A fitted model's guesses for known or invented materials (not calculations)

Calculations on YLaRh2Al4 (Amm2) with ML-DFT-r2SCAN yield a mean interband ε2 from 800 to 2500 nm of 32.6.